Crystal  Symmetry  System  Method  Migration energy ΔEm [eV]
Sc  P63/mmc  Sc migration by the vacancy mechanism, path: the easiest  ML-r2SCAN on a learned potential's paths  0.61
Ba24MnRh7  No. 156  barium diffusion via vacancies, path: the easiest  ML-r2SCAN on a learned potential's paths  0.54
GaInLu2Sb4  No. 63  indium diffusion via vacancies, ion charge: 3, path: the easiest  ML-r2SCAN on a learned potential's paths  1.09
LaO4V  No. 141  lanthanum diffusion via vacancies, ion charge: 3, path: the easiest  ML-r2SCAN on a learned potential's paths  1.99
GdO6PZn2  No. 62  Zn_i migration, ion charge: 2, path: the easiest  ML-HSE06 on a learned potential's paths  0.40
As3Ba5F  No. 140  barium diffusion via vacancies, ion charge: 2, path: the easiest  ML-HSE06 on a learned potential's paths  0.61
Sc2Te3  No. 166  scandium diffusion via vacancies, ion charge: 3, path: the easiest  ML-HSE06 on a learned potential's paths  1.27
BiCuORe  No. 129  Cu_i migration, ion charge: 1, path: the easiest  ML-HSE06 on a learned potential's paths  0.38
Fe2SnSe5  P21/c  Sn migration by the vacancy mechanism, charge: 2, path: the easiest  ML-r2SCAN on a learned potential's paths  1.07
CeS6Sb3  No. 11  sulfur diffusion via vacancies, ion charge: 2, path: the easiest  ML-r2SCAN on a learned potential's paths  0.60
O16Sr2Th7  No. 1  Sr_i migration, ion charge: 2, path: the easiest  ML-r2SCAN on a learned potential's paths  1.14
AsBi3Mg6  No. 148  Bi_i migration, ion charge: 3, path: the easiest  ML-HSE06 on a learned potential's paths  0.56